Estimated by a model fitted to DFT

L10 NbIr (110)/rhombohedral Pd20Te7 (01-12) by surrogate r2SCAN+rVV10 → work per unit area to separate the interface into two free surfaces 3.72 J/m^2
P4/mmm MnPt(101) on Pa-3 PdSb2(100) by surrogate r2SCAN+rVV10 → work per unit area to separate the interface into two free surfaces 1.89 J/m^2
orthorhombic Cu3Sn (001)/rhombohedral Cs2O (0001) by surrogate r2SCAN+rVV10 (remark: this method failed a lab check: work of separation) → work per unit area to separate the interface into two free surfaces 0.46 J/m^2
hexagonal Ta2GaC (0001)/fcc Au (110) by surrogate r2SCAN+rVV10 → work per unit area to separate the interface into two free surfaces 4.03 J/m^2
tetragonal HfH2 (101)/orthorhombic SrCO3 (100) by surrogate r2SCAN+rVV10 (remark: this method failed a lab check: work of separation) → work per unit area to separate the interface into two free surfaces 0.85 J/m^2
hexagonal C (0001)/tetragonal PdS (101) by surrogate r2SCAN+rVV10 (remark: this method failed a lab check: work of separation) → work per unit area to separate the interface into two free surfaces 0.32 J/m^2
tetragonal TiAlN2 (001) [rock salt (100)]/tetragonal Ba4As2O (001) by surrogate r2SCAN+rVV10 (remark: this method failed a lab check: work of separation) → work per unit area to separate the interface into two free surfaces 0.83 J/m^2
pyrite-type PdSb2 (111)/fcc Rh (111) by surrogate r2SCAN+rVV10 → work per unit area to separate the interface into two free surfaces 2.87 J/m^2